Approximate values from a learned model for possibly hypothetical materials (not simulated directly).

Calculations on polar orthorhombic hafnia-structured hafnium oxide (210) with a thallium (0001) overlayer with ML-r2SCAN+rVV10 (remark: this method failed a lab check) yield a separation work of 0.67 J/m2.